Learned estimates of DFT results for known or invented materials (not calculations):

Compound, Theory, Contact potential [eV]
CoAl(110) on top of TiRe(111), ML-r2SCAN+rVV10, 0.6